## β-Ga₂O₃/β-Ga₀.₅Al₁.₅O₃ interface, strained to β-Al₀.₇₅In₀.₂₅GaO₃ (−201)
an ML model of a dielectric-dependent hybrid+SOC results
remark: this method failed a lab check
valence band lineup (first layer measured from the second layer): 0.37 eV

## orthorhombic HgAlSbSe (Pna2₁), neutral Se vacancy, Se-rich
ML-r2SCAN meta-GGA results
formation energy: 2.36 eV

## monoclinic RbPO₃NH₃ (P2₁/c), (011) slab, from the bulk band edges
ML-HSE06 hybrid DFT results
VBM depth below vacuum: 6.57 eV

## rhombohedral RbTaO₃ (R3m)
ML-r2SCAN meta-GGA results
ε_elec from r2SCAN: 4.58

## Sr16SbSi7O32 (P1)
ML-r2SCAN meta-GGA results
estimated Eg: 1.37 eV

## rhombohedral LaHf₂NbN₄ (R-3m)
ML-r2SCAN meta-GGA results
average linear thermal expansion coefficient at room temperature: 7.0 ppm/K

## NInS2 (R-3m)
ML-HSE06 with spin-orbit coupling results
estimated Eg: 1.70 eV

## ScNi₂Ga/Si(110) metal-semiconductor junction, with segregated S
ML-r2SCAN meta-GGA results
interfacial energy per unit area (γ_int): -0.28 J/m2

## Al₃Sc(111) bonded to rock salt-structured MgO(001)
ML-r2SCAN+rVV10 with HSE06 band edges results
ΦBn: 3.05 eV

## tetragonal HfZr₂Ge (P4₂/n), (110) slab
ML-r2SCAN+rVV10 results
surface energy σ: 2.01 J/m2

## monolayer SnO on MoSi2(110)
ML-r2SCAN+rVV10 results
unrelaxed work of adhesion: 1.30 J/m2

## RuAl(110) bonded to rutile-structured ZnF₂(110)
ML-r2SCAN+rVV10 with HSE06 band edges results
ΦBn: 1.46 eV